Surrogate-model predictions

surrogate r²SCAN+rVV10 predicts that rhombohedral copper gallium oxide (01-12) with a monoclinic hafnium oxide (11-1) overlayer has a work of separation of 1.5 J/m².